Learned estimates of DFT results for possibly hypothetical materials.

We ran ML-r2SCAN + spin-orbit coupling on monoclinic ordered Mg<sub>0.5</sub>Cd<sub>0.5</sub>Sb<sub>2</sub> (P2<sub>1</sub>, monoclinic) and found that its valence spin splitting coefficient α is 0.3566 eV Å. We ran ML-r2SCAN+rVV10 on orthorhombic O<sub>10</sub>H<sub>8</sub>CdI<sub>2</sub>N<sub>2</sub> (Pban, orthorhombic) and found that its volume is 10.8 Å³ per atom. When monoclinic La<sub>2</sub>Ir<sub>2</sub>Si<sub>2</sub>C (C2/m, monoclinic) is calculated with ML-r2SCAN, the interband ε2 (3 eV) is 12.6. When orthorhombic Ta<sub>4</sub>C<sub>2</sub>N (Pbam, orthorhombic) is calculated with ML-r2SCAN, the elastic constant (C11) is 529 GPa. When orthorhombic K<sub>2</sub>RbInP<sub>2</sub> (Ibam, orthorhombic) is calculated with ML-r2SCAN + spin-orbit coupling, the valence spin splitting is 0.00 meV. When tetragonal Ca<sub>2</sub>La<sub>3</sub>Ga<sub>4</sub>Ge (P-4m2, tetragonal) is calculated with ML-r2SCAN, the reflectance (633 nm) is 54.0 %. When monoclinic La<sub>8</sub>AuAl<sub>2</sub> (C2/m, monoclinic) is calculated with ML-r2SCAN, the unscreened plasma energy of free electrons is 2.26 eV. We ran ML-r2SCAN on Ti3Nb2Bi10Ir2Au3 (Cmmm) and found that its interband ε2 (0.75 eV) is 37.8.